# Machine-learning estimates

[ML-r2SCAN+rVV10] SrPdCaSb (Cmcm): real part of the dielectric function at 633 nm = 7.0